Surrogate-model predictions

P4/mmm MnPt(110) on Pm-3m TiRe(110)
functional: ML-r2SCAN+rVV10
work of separation W_sep: 4.54 J m⁻²

film of CuAl2(211) on HoTl(100)
functional: ML-r2SCAN+rVV10
work of separation W_sep: 2.71 J m⁻²

film of YB4(001) on NbAs(001)
functional: ML-r2SCAN+rVV10
work of separation W_sep: 4.53 J m⁻²

I4/m Nb4N5(001) on Fm-3m Th(100)
functional: ML-r2SCAN+rVV10
work of separation W_sep: 3.06 J m⁻²

film of PbTi3O7(001) on K2Se3(110)
functional: ML-r2SCAN+rVV10
work of separation W_sep: 0.66 J m⁻²

film of MgAu(110) on Fe3Al(100)
functional: ML-r2SCAN+rVV10
work of separation W_sep: 2.43 J m⁻²

film of Ca3GeO(110) on CdBr2(0001) [4H polytype]
functional: ML-r2SCAN+rVV10
work of separation W_sep: 0.58 J m⁻²

film of ZrC(100) on Bi2TeO6(010)
functional: ML-r2SCAN+rVV10
remark: this method failed a lab check: work of separation
work of separation W_sep: 2.34 J m⁻²

film of PdSb2(110) on Al(100)
functional: ML-r2SCAN+rVV10
work of separation W_sep: 1.94 J m⁻²

film of TmMg(100) on tetragonal BaTiO3(100)
functional: ML-r2SCAN+rVV10
remark: this method failed a lab check: work of separation
work of separation W_sep: 3.21 J m⁻²

film of V2C(010) on KNdTe2(10-14)
functional: ML-r2SCAN+rVV10
remark: this method failed a lab check: work of separation
work of separation W_sep: 1.82 J m⁻²

Fdd2 Y3Ge5(010) on Pnma MoGe2(100)
functional: ML-r2SCAN+rVV10
work of separation W_sep: 2.13 J m⁻²

film of Fe(110) on FeAs2(010)
functional: ML-r2SCAN+rVV10
remark: this method failed a lab check: work of separation
work of separation W_sep: 2.71 J m⁻²

film of YB4(001) on Sr(10-10)
functional: ML-r2SCAN+rVV10
work of separation W_sep: 3.35 J m⁻²

Fd-3m LaRh2(111) on Fm-3m Ag(100)
functional: ML-r2SCAN+rVV10
work of separation W_sep: 2.1 J m⁻²

film of Cs(110) on Sn(101)
functional: ML-r2SCAN+rVV10
work of separation W_sep: 0.77 J m⁻²

film of YbIn(100) on Cu2HgSiS4(010)
functional: ML-r2SCAN+rVV10
remark: this method failed a lab check: work of separation
work of separation W_sep: 1.71 J m⁻²

Fm-3m CoSi2(111) on Fm-3m Li2Se(111)
functional: ML-r2SCAN+rVV10
remark: this method failed a lab check: work of separation
work of separation W_sep: 0.54 J m⁻²

F-43m CdS(110) on P42/nmc ZrO2(100)
functional: ML-r2SCAN+rVV10
work of separation W_sep: 0.63 J m⁻²

Tl(0001)/C40-type NbSi2(0001)
functional: ML-r2SCAN+rVV10
remark: this method has passed no lab check, and failed one on pairs that react
work of separation W_sep: 1.51 J m⁻²

P6/mmm SrAg5(0001) on Pm-3m SmRh(110)
functional: ML-r2SCAN+rVV10
work of separation W_sep: 2.07 J m⁻²

film of TiC(100) on CaCl2(010)
functional: ML-r2SCAN+rVV10
remark: this method failed a lab check: work of separation
work of separation W_sep: 0.37 J m⁻²

film of In(101) on PaAs(100)
functional: ML-r2SCAN+rVV10
work of separation W_sep: 1.24 J m⁻²

Sc(0001) on SiO2(0001) (quartz structure)
functional: ML-r2SCAN+rVV10
remark: this method failed a lab check: a work of adhesion's change between two substrates
work of separation W_sep: 0.39 J m⁻²

film of YSi(010) on TaO2(100)
functional: ML-r2SCAN+rVV10
work of separation W_sep: 1.55 J m⁻²

film of VH2(110) on trigonal SiO2(01-11)
functional: ML-r2SCAN+rVV10
remark: this method failed a lab check: work of separation
work of separation W_sep: 1.64 J m⁻²

R-3m KLaO2(10-14) on I-42d CuInS2(110)
functional: ML-r2SCAN+rVV10
work of separation W_sep: 0.75 J m⁻²

film of VTc(111) on ferroelectric orthorhombic ZrO2(100)
functional: ML-r2SCAN+rVV10
remark: this method failed a lab check: work of separation
work of separation W_sep: 2.6 J m⁻²

film of Fe3C(010) on PtCoO2(0001)
functional: ML-r2SCAN+rVV10
work of separation W_sep: 6.18 J m⁻²

film of hexagonal Co(0001) on Pm(0001)
functional: ML-r2SCAN+rVV10
work of separation W_sep: 3.5 J m⁻²

P63/mmc Na3Sb(10-10) on P42/mnm TiO2(101)
functional: ML-r2SCAN+rVV10
work of separation W_sep: 0.82 J m⁻²

Cu(001)/orthorhombic perovskite-type LaInO3(010)
functional: ML-r2SCAN+rVV10
remark: this method failed a lab check: a work of adhesion's change between two substrates
work of separation W_sep: 2.13 J m⁻²